Estimated by a model fitted to DFT

formula  space group  case  functional  remark  result
rutile (TiO2)  -  Si on the Ti sublattice as a nearest neighbour of substitutional Mo on the Ti site  surrogate HSE06  shallow levels aren't counted  ε(+1/0) above the valence band maximum 2.91 eV
baddeleyite-type HfO2  -  first-neighbour pair formed by the Mn_Hf substitutional defect and Mn on the Hf sublattice  ML-HSE06  shallow levels aren't counted  transition level above valence band (-1/-2) 2.13 eV
wurtzite ZnO  P63mc  O on Zn's site next to Zr on Zn's site  ML-predicted HSE06  shallow levels aren't counted  transition level above valence band (+1/0) 1.63 eV
rhombohedral LaAlO3  -  nearest-neighbour configuration of the Ca-on-La substitution and one Sc atom in place of a host La atom  surrogate HSE06  shallow levels aren't counted  thermodynamic 0/-1 level above the valence band 0.41 eV
3C-SiC  -  Te on Si's site next to interstitial Ni  ML-HSE06  shallow levels aren't counted  +2/+1 charge-state transition energy above the VBM 2.07 eV
wurtzite GaN  -  Ga_i defect adjacent to the N_i defect  estimated HSE06  shallow levels aren't counted  position of the +2/0 level above the VBM 2.44 eV
monoclinic ZrO2  P21/c  nearest-neighbour pair of substitutional As on the Zr site and As at a site normally held by Zr  estimated HSE06  shallow levels aren't counted  location of ε(-4/-6) above the valence band edge 5.06 eV
bixbyite In2O3  Ia-3  S_O-Na_i pair  ML-predicted HSE06  shallow levels aren't counted  position of the +3/+1 level above the VBM 1.24 eV